Surrogate-model predictions

According to estimated r2SCAN+rVV10, the titanium nitride (001)–ZrO2-terminated barium zirconate (001) interface (remark: this method failed a lab check: a work of adhesion's change between two substrates) has a work of separation W<sub>sep</sub> of 1.01 J m⁻².

According to estimated r2SCAN+rVV10, molybdenum mononitride (10-10) grown on SrTl(100) has a work of separation W<sub>sep</sub> of 1.94 J m⁻².

At the estimated r2SCAN+rVV10 level, barium sulfide (100) grown on lead selenide (110) shows a work of separation W<sub>sep</sub> of 0.47 J m⁻².

According to estimated r2SCAN+rVV10, P42/mnm Ti2N(110) on Fm-3m ThO2(111) (remark: this method failed a lab check: work of separation) has a work of separation W<sub>sep</sub> of 1.96 J m⁻².

At the estimated r2SCAN+rVV10 level, YMg(100) grown on LaMg(100) shows a work of separation W<sub>sep</sub> of 2.2 J m⁻².

At the estimated r2SCAN+rVV10 level, cobalt(II,III) oxide (110) grown on cubic lead titanate (110) shows a work of separation W<sub>sep</sub> of 2.5 J m⁻².

According to estimated r2SCAN+rVV10, I-4 ZnIn2Se4(001) on Pnma SrHfO3(010) has a work of separation W<sub>sep</sub> of 1.15 J m⁻².

According to estimated r2SCAN+rVV10, hafnium diboride (0001) grown on platinum(111) has a work of separation W<sub>sep</sub> of 6.23 J m⁻².

According to estimated r2SCAN+rVV10, the nickel(111)–N-terminated Ti<sub>3</sub>AlN(111) interface (remark: this method has passed no lab check, and failed one on pairs that react) has a work of separation W<sub>sep</sub> of 3.83 J m⁻².

At the estimated r2SCAN+rVV10 level, radium(110) grown on tungsten diselenide (0001) (remark: this method failed a lab check: work of separation) shows a work of separation W<sub>sep</sub> of 0.74 J m⁻².

According to estimated r2SCAN+rVV10, P63/mmc AuSn(10-11) on P42/mnm MgF2(100) (remark: this method failed a lab check: work of separation) has a work of separation W<sub>sep</sub> of 0.31 J m⁻².

At the estimated r2SCAN+rVV10 level, Pnma CoB(210) on Cmc21 Bi2GeO5(100) (remark: this method failed a lab check: work of separation) shows a work of separation W<sub>sep</sub> of 1.57 J m⁻².

At the estimated r2SCAN+rVV10 level, I4/mcm Ba3SiO5(112) on R-3c GaF3(01-12) shows a work of separation W<sub>sep</sub> of 0.54 J m⁻².

According to estimated r2SCAN+rVV10, titanium ditelluride (0001) grown on niobium phosphide (001) has a work of separation W<sub>sep</sub> of 2.11 J m⁻².

According to estimated r2SCAN+rVV10, Fm-3m Al(110) on P21/m TaSe3(10-2) has a work of separation W<sub>sep</sub> of 0.96 J m⁻².

According to estimated r2SCAN+rVV10, HoRh(110) grown on cubic lanthanum aluminate (110) (remark: this method failed a lab check: work of separation) has a work of separation W<sub>sep</sub> of 1.81 J m⁻².